Surrogate-model predictions

LiBr(100) (Fm-3m) covered by Na₃AgO₂(001) (Ibam); ML-predicted r2SCAN+rVV10; work of separation 0.38 J/m²
GeSe(100) (Pnma) covered by Ti₃InN(111) (Pm-3m); ML-predicted r2SCAN+rVV10 (remark: this method failed a lab check: work of separation); work of separation 1.92 J/m²
P21/c Sr2B2O5(101) on Cmc21 Gd3GaO6(110); ML-predicted r2SCAN+rVV10; work of separation 1.51 J/m²
Pm-3m RbHgF3(110) on F-43m ZrCoBi(110); ML-predicted r2SCAN+rVV10; work of separation 2.99 J/m²
Pm-3m Ti3InN(100) on P63/mmc YCuO2(11-20); ML-predicted r2SCAN+rVV10 (remark: this method failed a lab check: work of separation); work of separation 2.22 J/m²
P4/nmm BaHI(001) on Pbam Pb3O4(100); ML-predicted r2SCAN+rVV10; work of separation 0.29 J/m²
CaF₂(111) (Fm-3m) covered by Zr₃AlN(001) (Cmcm); ML-predicted r2SCAN+rVV10 (remark: this method failed a lab check: work of separation); work of separation 0.72 J/m²
Fd-3m La2Hf2O7(110) on Fm-3m NaCl(110); ML-predicted r2SCAN+rVV10; work of separation 0.57 J/m²
P42/mmc PtS(100) on Fm-3m K2O(111); ML-predicted r2SCAN+rVV10; work of separation 1.48 J/m²
KBr(100) (Fm-3m) covered by Th(111) (Fm-3m); ML-predicted r2SCAN+rVV10 (remark: this method failed a lab check: work of separation); work of separation 0.31 J/m²
HfW₂(100) (Fd-3m) covered by BaNb₄O₆(100) (P4/mmm); ML-predicted r2SCAN+rVV10; work of separation 3.63 J/m²
Ge(110) (Fd-3m) covered by ThRh₃(110) (Pm-3m); ML-predicted r2SCAN+rVV10 (remark: this method failed a lab check: work of separation); work of separation 4.25 J/m²
Ga₂O₃(10-11) (R-3c) covered by Ni₃C(01-12) (R-3c); ML-predicted r2SCAN+rVV10 (remark: this method failed a lab check: work of separation); work of separation 2.31 J/m²
Pm-3m VTc(100) on C2/m Zn2V2O7(110); ML-predicted r2SCAN+rVV10 (remark: this method failed a lab check: work of separation); work of separation 3.19 J/m²
FeRh(110) (Pm-3m) covered by Mo₃Ge(100) (Pm-3n); ML-predicted r2SCAN+rVV10; work of separation 4 J/m²
CuAu(101)/rutile-structured OsO₂(110); ML-predicted r2SCAN+rVV10 (remark: this method has passed no lab check, and failed one on pairs that react); work of separation 1.59 J/m²
ZnS(110) (F-43m) covered by Zr₃Ge(100) (P4₂/n); ML-predicted r2SCAN+rVV10 (remark: this method failed a lab check: work of separation); work of separation 2.25 J/m²
LaSeF(10-14) (P6₃/mmc) covered by TiRu(100) (Pm-3m); ML-predicted r2SCAN+rVV10 (remark: this method failed a lab check: work of separation); work of separation 1.91 J/m²
RbTmO₂(10-14) (R-3m) covered by Ti₆Ge₅(010) (Ibam); ML-predicted r2SCAN+rVV10 (remark: this method failed a lab check: work of separation); work of separation 1.42 J/m²
CdSiAs₂(110) (I-42d) covered by Sr(10-11) (P6₃/mmc); ML-predicted r2SCAN+rVV10 (remark: this method failed a lab check: work of separation); work of separation 1.58 J/m²
LaSF(001) (P4/nmm) covered by Na(100) (Im-3m); ML-predicted r2SCAN+rVV10 (remark: this method failed a lab check: work of separation); work of separation 0.63 J/m²
CuPd(110)/FeB-structured TiSi(210); ML-predicted r2SCAN+rVV10 (remark: this method has passed no lab check, and failed one on pairs that react); work of separation 3.69 J/m²
Fm-3m Ca(111) on P4/nmm HfSiS(001); ML-predicted r2SCAN+rVV10; work of separation 1.27 J/m²
Co(111) (Fm-3m) covered by Rh₂P(100) (Fm-3m); ML-predicted r2SCAN+rVV10; work of separation 4.05 J/m²
LaTe(100) (Fm-3m) covered by BaNbO₃(100) (Pm-3m); ML-predicted r2SCAN+rVV10; work of separation 1.15 J/m²
Ti₄O₅(100) (I4/m) covered by Ru₅Si₃(100) (Pbam); ML-predicted r2SCAN+rVV10; work of separation 3.58 J/m²
ScNiSb(110) (F-43m) covered by TiB₂(10-12) (P6/mmm); ML-predicted r2SCAN+rVV10 (remark: this method failed a lab check: work of separation); work of separation 2.72 J/m²
NaCl(110) (Fm-3m) covered by CsPbCl₃(110) (Pm-3m); ML-predicted r2SCAN+rVV10; work of separation 0.3 J/m²
Cu(100) (Fm-3m) covered by Co₂MnSi(211) (Fm-3m); ML-predicted r2SCAN+rVV10; work of separation 3.43 J/m²
HfN(100) (Fm-3m) covered by Ru₂Si(001) (Pnma); ML-predicted r2SCAN+rVV10; work of separation 3.41 J/m²
Ta₂AlC(0001) (P6₃/mmc) covered by LuIr₂(100) (Fd-3m); ML-predicted r2SCAN+rVV10; work of separation 5.17 J/m²
Fd-3m ZrW2(111) on Fd-3m YIr2(111); ML-predicted r2SCAN+rVV10; work of separation 6.25 J/m²